1. Rb2CuV2O4(PO4)2 (space group P21/c), at 300 K: ML-DFT-r2SCAN k_L (no isotope scattering) 0.94 W/(m K)